Estimated by a model fitted to DFT

surrogate r2SCAN+rVV10 gives Ni2Ge (100) [Pnma] grown on NbAs (103) [I41md] a work of separation of 2.3 J/m². surrogate r2SCAN+rVV10 predicts that NdSF (001) [P4/nmm] grown on PrScO3 (100) [Pnma] has a work of separation of 1 J/m². surrogate r2SCAN+rVV10 predicts that Rh2O3 (100) [Pbcn] grown on MgGeN2 (010) [Pna21] has a work of separation of 3.3 J/m². surrogate r2SCAN+rVV10 gives TiGe2 (001) [Fddd] grown on Cu3Al (100) [Pmmn] a work of separation of 2.7 J/m². surrogate r2SCAN+rVV10 gives Co2B (101) [I4/mcm] grown on LaOF (100) [P4/nmm] (remark: this method failed a lab check: work of separation) a work of separation of 1.1 J/m². surrogate r2SCAN+rVV10 predicts that Fm-3m Al(100) on Pm-3m ScRh3(100) has a work of separation of 6.2 J/m². surrogate r2SCAN+rVV10 predicts that P-6m2 MoC(11-20) on Fm-3m ThN(100) has a work of separation of 2.7 J/m². surrogate r2SCAN+rVV10 gives ZrSiSe (001) [P4/nmm] grown on LaNi2 (110) [Fd-3m] a work of separation of 1.4 J/m². surrogate r2SCAN+rVV10 gives CoSn2 (101) [I4/mcm] grown on Ni3N (11-21) [P6322] a work of separation of 2.7 J/m². surrogate r2SCAN+rVV10 gives Nb (110) [Im-3m] grown on Ni2Ge (001) [Pnma] a work of separation of 4.3 J/m². surrogate r2SCAN+rVV10 gives ErMg (111) [Pm-3m] grown on RhSi (110) [P213] a work of separation of 3.3 J/m². surrogate r2SCAN+rVV10 gives BiPO4 (0001) [P3121] grown on LaSeF (0001) [P63/mmc] a work of separation of 1.4 J/m².